Q: What does ML-HSE06 with spin–orbit coupling give for the interface of In0.25Al0.6875Ga0.0625As with AlP0.4375As0.5625 on a (001) GaAs substrate (remark: this method failed a lab check)?
A: The electron barrier from the first layer into the second is -0.32 eV.

Q: What does ML-r²SCAN+rVV10 give for Al1 Cu1 P8 S24 Zr3(01-12) surface in #146?
A: The ionization potential is 6.12 eV.

Q: What does ML-r²SCAN+rVV10 give for Al1 N4 V1 Zn2 in #82?
A: The bulk modulus is 193 GPa.

Task: estimate the ML-r2SCAN result for a dilute Ni impurity in body-centered cubic V.
Answer: heat of solution from its element -0.49 eV